# Surrogate-model predictions for real and hypothetical materials

crystal, space group, functional, elastic stiffness constant C66 [GPa]
gallium(III) sulfide, Fddd, ML-r2SCAN meta-GGA, 21.9